# Properties predicted by machine learning for known or invented materials (not calculations)

ML-r²SCAN+rVV10 with HSE06 band edges run on P63/mmc Mg(0001) on I4/mmm Pr2O2Te(103) (remark: this method failed a lab check; 4f levels left out) finished: electron barrier = 0.70 eV
ML-DD-RSH-CAM run on CuScS2 (P3m1), V on Sc's site (remark: further charges may be stable) finished: transition level above valence band (0/-1) = 0.83 eV
ML-r²SCAN run on Ba₂SrAg₆ (#191) finished: shear modulus = 16.1 GPa
ML-r²SCAN+rVV10 run on ZnSiAs₂ (#112) finished: mean electron mass = 0.276 electron masses
an ML model of a learned potential run on a-Si₀.₀₄S₀.₉₆ finished: density = 1.96 g/cm³
ML-r²SCAN+rVV10 with HSE06 band edges run on Pnma InSbS₃(001) on top of I4/mmm Na₂HgO₂(001) finished: valence offset (film less substrate) = -1.41 eV
ML-r²SCAN+rVV10 run on LaScO₃(001) (orthorhombic perovskite structure)/Al₃Sc(111) interface (remark: this method failed a lab check) finished: work of separation = 1.39 J/m²
ML-r²SCAN run on K2Ti(IO3)6 (R-3) finished: shear modulus = 22.3 GPa
ML-r²SCAN+rVV10 run on C10H13NO4 (P-1) finished: mean electron mass = 6.6 electron masses
ML-HSE run on CaIn₁₀Bi₃SbO₂₃ (#11) finished: estimated band gap = 3.15 eV
ML-r²SCAN+rVV10 run on RbLi2SnAsS6 (Pbcm) finished: mean electron mass = 0.95 electron masses
ML-r²SCAN run on ErSb/AlAs(110) contact finished: interface energy = 0.58 J/m²
ML-HSE06 + spin-orbit coupling run on interface of InₓAl₁₋ₓP (x = 0.0625) with GaAs₁₋ₓPₓ (x = 0.625), pseudomorphic on AlP(001) (remark: this method failed a lab check) finished: hole barrier from the first layer into the second = -0.82 eV
ML-r²SCAN+rVV10 with HSE06 band edges run on SrCa₂MgTe₄ (#166), tellurium on the magnesium site (Te_Mg) (remark: further charges may be stable) finished: transition level above valence band (0/-1) = 1.52 eV
ML-r²SCAN run on Y2BiO (P4/nmm) finished: resistivity at 300 K = 45.4 μΩ cm
ML-r²SCAN+rVV10 run on Li₂SrBr₄ (#12) finished: energy of formation = -1.98 eV per atom
ML-r²SCAN+U, with HSE06's ε∞ run on CoSnTeO₆ (#163) finished: static permittivity = 10.5
ML-HSE run on LiTl₂SrBr₅ (#36) finished: estimated band gap = 3.87 eV
ML-r²SCAN run on Ti₂TaCo₃ (#123) finished: plasma frequency = 3.84 eV
ML-r²SCAN run on Ag₂Au₂Zn₃ (#12) finished: energy of formation = -0.11 eV per atom
ML-r²SCAN with HSE06 band edges run on TaAl3 on GaAs(001) (remark: this method failed a lab check) finished: electron barrier = 0.43 eV
ML-r²SCAN+rVV10 run on ZrC(100)/single-layer ZrNCl junction finished: unrelaxed work of separation = 0.52 J/m²
ML-r²SCAN+rVV10 run on As(0001)/single-layer MoSSe (S side down) junction finished: unrelaxed work of separation = 0.28 J/m²
ML-r²SCAN+U run on SrMn(SeO₃)₂ (#14) finished: energy of formation = -1.77 eV per atom
ML-r²SCAN run on LaW₂GaN (#63) finished: plasma frequency = 3.30 eV
ML-r²SCAN run on Cu (Fm-3m), dilute Rh solute finished: heat of solution from its element = 0.00 eV
ML-r²SCAN+U run on Ni2ZrO4 (P-3) (remark: without LO-TO splitting) finished: top optical phonon = 669 cm⁻¹
ML-r²SCAN run on a-Lu₀.₀₇Se₀.₉₃ (remark: a learned potential made the glass) finished: static dielectric constant = 9.3
ML-r²SCAN run on ZrAu₆Al₂ (#164) finished: shear modulus = 26.7 GPa
ML-r²SCAN run on a-HfO₂ with a ReTi metal gate (remark: a learned potential made the glass) finished: unrelaxed work of separation = 3.69 J/m²
an ML model of the study of adsorption in HSE06 (starting from r²SCAN's structures) run on Nb₃Tc (#123), (1 0 0) facet finished: adsorption energy of CO by HSE06 = -2.75 eV
ML-r²SCAN run on Li₂SiO₃ (#12) (remark: without LO-TO splitting) finished: top optical phonon = 817 cm⁻¹